{"formula": "Y3K3TeS8", "sg": "R-3m", "xc": "ML-r2SCAN", "remark": "without LO-TO splitting", "ω_max(Γ) [cm⁻¹]": 297}
{"formula": "(100) tetragonal Sc₅GeBi₄ surface", "sg": "I4/m", "xc": "ML-r2SCAN+rVV10", "surface energy [J/m^2]": 0.80}
{"formula": "rhombohedral GaB₃N₄", "sg": "R3", "case": "temperature: 300", "xc": "ML-r2SCAN", "direction-averaged phonon thermal conductivity of the isotopically pure crystal at 300 K from the Boltzmann transport equation with r2SCAN [W m⁻¹ K⁻¹]": 61}
{"formula": "Ti3SiN", "sg": "Pnma", "case": "(101) surface", "xc": "ML-r2SCAN", "work function [eV]": 3.64}